CaAg/AlGaN$_2$(0001) Schottky junction by ML-r²SCAN with HSE06 band edges (remark: this method failed a lab check) -> n-type Schottky barrier height 1.4 eV